Estimated by a model fitted to DFT

Im-3m sodium (110) covered by P6_3/mmc nickel antimonide (10-11)
functional: ML-estimated r²SCAN+rVV10
work of separation W_sep: 1.37 J/m^2

Fm-3m xenon (110) covered by Fddd titanium disilicide (001)
functional: ML-estimated r²SCAN+rVV10
remark: this method failed a lab check: work of separation
work of separation W_sep: 0.25 J/m^2

Pnma cesium sulfide (100) covered by P2_12_12 Pd7Se4 (010)
functional: ML-estimated r²SCAN+rVV10
remark: this method failed a lab check: work of separation
work of separation W_sep: 0.72 J/m^2

RuAl(110) on CaTiO3(001) (orthorhombic perovskite structure)
functional: ML-estimated r²SCAN+rVV10
remark: this method failed a lab check: a work of adhesion's change between two substrates
work of separation W_sep: 1.48 J/m^2

Pmc2_1 AlGaN2 (100) [wurtzite (11-20)] covered by P-42_1c Pd4Se (001)
functional: ML-estimated r²SCAN+rVV10
remark: this method failed a lab check: work of separation
work of separation W_sep: 2.61 J/m^2

P63/mmc V2AlC(0001) on Pnma AlO2H(100)
functional: ML-estimated r²SCAN+rVV10
remark: this method failed a lab check: work of separation
work of separation W_sep: 0.94 J/m^2

Fm-3m actinium (100) covered by Fm-3m Co2MnGa (100)
functional: ML-estimated r²SCAN+rVV10
work of separation W_sep: 3 J/m^2

P4/nmm ZrSiSe(001) on R-3m RbTbS2(10-14)
functional: ML-estimated r²SCAN+rVV10
remark: this method failed a lab check: work of separation
work of separation W_sep: 0.27 J/m^2

Fd-3m LaRu2 (111) covered by Pm-3m MgAu (110)
functional: ML-estimated r²SCAN+rVV10
work of separation W_sep: 2.08 J/m^2

P6_3/mcm Y5Ge3 (10-10) covered by P2_13 cobalt monosilicide (100)
functional: ML-estimated r²SCAN+rVV10
work of separation W_sep: 2.87 J/m^2

Mg-terminated magnesium diboride (0001)/aluminum (111) interface
functional: ML-estimated r²SCAN+rVV10
remark: this method has passed no lab check, and failed one on pairs that react
work of separation W_sep: 1.83 J/m^2

Fm-3m silver chloride (100) covered by P6_3/mmc cobalt (0001)
functional: ML-estimated r²SCAN+rVV10
remark: this method failed a lab check: work of separation
work of separation W_sep: 1.2 J/m^2

TaN-terminated ε-TaN-structured tantalum nitride (0001)/rhodium (111) interface
functional: ML-estimated r²SCAN+rVV10
remark: this method has passed no lab check, and failed one on pairs that react
work of separation W_sep: 3.18 J/m^2

Fm-3m tantalum nitride (100) covered by I4/mmm tungsten disilicide (110)
functional: ML-estimated r²SCAN+rVV10
work of separation W_sep: 3.21 J/m^2

P-3m1 titanium disulfide (0001) covered by Pm-3m TmAu (110)
functional: ML-estimated r²SCAN+rVV10
remark: this method failed a lab check: work of separation
work of separation W_sep: 2.04 J/m^2

Pbca hafnium oxide (010) covered by Pnnm nickel diantimonide (010)
functional: ML-estimated r²SCAN+rVV10
remark: this method failed a lab check: work of separation
work of separation W_sep: 0.83 J/m^2